Formula  Symmetry  Method  Result
LiCoPt2  P4/mmm, #123  ML-r2SCAN  ε_2^inter(2 eV) 22
KNbO2(SeO3)  P21  ML-r2SCAN  predicted direct gap E_g^dir 3.4 eV
Cs6Ag5  Immm, #71  ML-r2SCAN  reflectivity (650 nm) 15 %
Ti6Ga5Al  Immm, #71  ML-r2SCAN  elastic stiffness constant C12 87 GPa
K(110) on a LaZn(100) substrate  -  ML-r²SCAN+rVV10  ΔΦ (K relative to LaZn) -1.7 eV
Sr2BaWO6  Fm-3m, #225  ML-r2SCAN  universal anisotropy 5
Ba6In2GaMo3O18  C2, #5  ML-r²SCAN+U shifted to the HSE06 gap  birefringence in the long-wavelength limit 0.10
Mg2Rh3P  R-3m  ML-r2SCAN  minimum unscreened plasma frequency 3.2 eV